Values estimated by a neural network for possibly hypothetical materials.

With ML-r²SCAN+rVV10, we obtain for rhombohedral PtTe(0001)/β-YSF(0001) (remark: this method failed a lab check) an ideal work of separation of 0.29 J/m^2.
With ML-r²SCAN+rVV10, we obtain for cubic LaAlO3(110)/orthorhombic BaCu2Se2(100) (remark: this method failed a lab check) an ideal work of separation of 1.04 J/m^2.
Calculations on CsCl-type SmRh(110)/cubic Ag2O(110) with ML-r²SCAN+rVV10 (remark: this method failed a lab check) yield an ideal work of separation of 3.83 J/m^2.
With ML-r²SCAN+rVV10, we obtain for trirutile Bi2MgO6(100)/fcc Cu(100) (remark: this method failed a lab check) an ideal work of separation of 3.03 J/m^2.
Calculations on Cmcm NiB(010) on R-3m Bi2Se3(0001) with ML-r²SCAN+rVV10 (remark: this method failed a lab check) yield an ideal work of separation of 0.61 J/m^2.
Calculations on cubic CoSi2(110)/rhombohedral NaInSe2(10-14) with ML-r²SCAN+rVV10 (remark: this method failed a lab check) yield an ideal work of separation of 0.94 J/m^2.
Calculations on wurtz-stannite Cu2CdSiS4(010)/hexagonal AlN(11-20) with ML-r²SCAN+rVV10 (remark: this method failed a lab check) yield an ideal work of separation of 0.84 J/m^2.
Calculations on cubic BaSe(100)/rhombohedral Ni3S2(10-11) with ML-r²SCAN+rVV10 (remark: this method failed a lab check) yield an ideal work of separation of 0.76 J/m^2.